Approximate values from a learned model for materials that may not exist (not calculations)

[ML-r2SCAN+rVV10 and r2SCAN] ScY₃Ca₂Se₂O₆ (Cccm): strongest infrared line = 386 cm-1
[ML-DD-RSH-CAM] Cd₂TeSe (P4̄m2), zinc-for-cadmium substitution (Zn_Cd) (remark: further charges may be stable): transition level below conduction band (0/-1) = 0.01 eV
[ML-r2SCAN] Au5AgAs (P4/mmm): elastic constant (C33) = 142 GPa
[ML-r2SCAN] BiLiNa₂Cl₆ (R3): r2SCAN gap without the coupling = 4.39 eV
[ML-r2SCAN] La₅Si₃ (P6₃/mcm): vibrational free energy (1000 K) = -487 meV/atom
[ML-r2SCAN+U and PBEsol+U] Ba2Na2Al2W2Se3O9 (Cc): ionic permittivity = 5.8
[ML-r2SCAN+rVV10] Ni(111)/Sc₂Si₂O₇(111) interface (remark: this method failed a lab check): work of adhesion (at most twice the metal's surface energy) = 1.09 J/m²
[ML-r2SCAN+U] Fe₉As₈O₃₂ (P1̄): distance to the next valence band of its spin = 0.047 eV
[ML-r2SCAN] RhAg₃Co₃InCa₂ (I4̄m2): absorption of a small sphere in water (400 to 700 nm) = 21.0 μm²/μm³
[ML-r2SCAN] ZnIr₃ (P3̄m1): density = 18.8 g/cm³
[ML-r2SCAN+rVV10] monoclinic Co₂Al₉(001)/trigonal Ni₂In₃(101̄0): contact potential = 0.05 eV
[ML-r2SCAN] Rh₆Ca₂Si (R3̄m): cohesive energy = 5.12 eV/atom
[ML-r2SCAN+rVV10 with HSE06 band edges] GaInAs₂ (I4̄2d), silicon-for-gallium substitution (Si_Ga) (remark: further charges may be stable): transition level below conduction band (+1/0) = 0.01 eV
[ML-r2SCAN+rVV10 shifted to the HSE06 gap] SbAsHPd₂F₁₃ (I4₁/amd): direct absorption at 589 nm = 0.0 per μm
[ML-r2SCAN+rVV10] Bi₃Ni₄Th₄Sb₅ (P4̄m2): daylight through a 10 nm film = 24.7 %
[ML-r2SCAN] LaAu3Rh4O12 (Im-3): electron polaron mass = 1.78 m_e
[ML-r2SCAN] Ba2LaPt4Sn3 (P-4m2): wavelength (dip in reflectance) = 457 nm
[ML-r2SCAN] CuLa₂Ba₄ (C2/m): highest plasma frequency = 1.89 eV
[ML-r2SCAN] Ni₄Sc₄Y₃ (Immm): largest spin moment within a sphere = 0.17 μB
[ML-r2SCAN] Ru₄VLa₅ (P4/mmm): states at the Fermi level = 0.539 per eV per atom
[ML-r2SCAN] Au₂Co₂Zn₄Al₃Sr₅ (I4̄m2): width of hyperbolic range = 0.000 eV
[ML-r2SCAN] Ru₄Ag₂Cu₆Zn₂Ca₃ (P4/mmm): mean sound speed = 2.49 km/s
[ML-r2SCAN shifted to the HSE06 gap + spin-orbit coupling] PbCa₅Cl₁₂ (C2/m): direct absorption at 589 nm = 0.0 per μm
[ML-r2SCAN+U] V₄Eu₄LiF₂₄ (R3̄m): daylight through a 10 nm film = 97 %